Q: What does ML-r2SCAN meta-GGA give for CaMgSn2O6 (C2/c) (at 300 K)?
A: The median free path (heat carriers) is 30.1 nm.

Task: estimate the ML-r2SCAN meta-GGA result for Na$_{8}$TaNb$_{7}$O$_{24}$ (R3, #146) (evaluated at temperature T = 300 K).
Answer: median free path (heat carriers) 11.3 nm

Q: What does ML-r2SCAN meta-GGA give for HoSF (Pnma, #62) (evaluated at temperature T = 300 K)?
A: The median free path (heat carriers) is 28.9 nm.

Q: What does ML-r2SCAN meta-GGA give for Pr$_{2}$HfS$_{5}$ (Pnma, #62) (evaluated at temperature T = 300 K)?
A: The median free path (heat carriers) is 39 nm.